AlCd2AgTe4 (I-42m), silicon at the aluminum position (Si_{Al}), in the growth environment that most promotes this defect; ML-r2SCAN+rVV10 with HSE06 band edges (remark: further charges may be stable); formation energy E_f of the defect with charge +1 for a Fermi level at the top of the valence band: -0.29 eV
ordered InSb0.5P0.5 (I-42d); ML-r2SCAN; absolute value of the hydrostatic piezoelectric modulus d_h: 0.01 pC/N